Values estimated by a neural network (not first-principles results)

crystal	symmetry	theory	remark	highest Γ-point phonon frequency [cm-1]
Nb$_{2}$Lu$_{11}$Y$_{6}$CaO$_{31}$	C2	ML-r2SCAN	without LO-TO splitting	688
Na4GaAlTa2O10	Pmc21	ML-r2SCAN	without LO-TO splitting	939
Cs2Ag2SeS	P21/m	ML-r2SCAN+rVV10	without LO-TO splitting	301
AgCrS$_{2}$ (silver chromium disulfide)	R$\bar{3}$m	ML-r2SCAN	without LO-TO splitting	388
Cd4Al6O13	I-43m	ML-r2SCAN	without LO-TO splitting	860
CaLaFeTcO6	Cmcm	ML-r2SCAN+U	without LO-TO splitting	746
Ta3W2Ni4	I4/mmm	ML-r2SCAN	without LO-TO splitting	269
K$_{3}$H$_{3}$F$_{2}$S$_{2}$O$_{8}$	C2	ML-r2SCAN	without LO-TO splitting	3198